Task: estimate the ML-DFT (r2SCAN) result for monoclinic Na4Ca2GeOs3O15 in C2/c.
Answer: estimated E_gap 0.27 eV

Q: What does ML-r2SCAN+rVV10 with HSE06 band edges give for the point defect v_Se in tetragonal Cu6NbVSe8 in P-42m (remark: further charges may be stable)?
A: The transition level ε(0/+) measured from the VBM is 0.83 eV.

Q: What does ML-r2SCAN+rVV10 give for Ag(001) on a SrMoO4(001) substrate (remark: this method failed a lab check)?
A: The separation work is 0.52 J/m².

Q: What does ML-r2SCAN+rVV10 give for RuAl(110) on a N-terminated Ta2N(0001) substrate (remark: this method failed a lab check)?
A: The separation work is 2.88 J/m².

Task: estimate the ML-r2SCAN+rVV10 result for double-layer TiPtTe (remark: this method failed a lab check).
Answer: work of adhesion (W_ad) 0.415 J/m²

Q: What does ML-DFT (r2SCAN) give for the point defect V_Cr^{0} in orthorhombic Zr2Cr4Si5 in Ibam (Cr-rich growth conditions)?
A: The formation energy E_f is 1.47 eV.

Q: What does ML-r2SCAN with HSE06 band edges give for a CuAl2 contact to SiGe(110) (remark: this method failed a lab check)?
A: The n-type barrier height is 0.77 eV.

Task: estimate the ML-DFT (r2SCAN) result for monoclinic C8H18N2O9 in P2/c.
Answer: clamped-ion dielectric permittivity ε(∞) 2.39

Task: estimate the ML-DFT (r2SCAN) result for monoclinic Ca3C2N4 in C2/m.
Answer: estimated E_gap 1.84 eV

Task: estimate the ML-r2SCAN with HSE06 band edges result for the point defect Ge_Ba in orthorhombic barium germanate in Pnma (remark: further charges may be stable).
Answer: transition level ε(0/+) measured from the VBM 1.93 eV

Q: What does ML-DFT (r2SCAN) give for hexagonal PrCrGe3 in P63/mmc?
A: The incompressibility is 81 GPa.

Q: What does an ML model of a dielectric-dependent hybrid + SOC give for YInO3/LaxY1−xScO3 (x = 0.5) grown on K0.5Ag0.5NbO3(001) (remark: this method failed a lab check)?
A: The conduction band step from YInO3 to La0.5Y0.5ScO3 is 1.32 eV.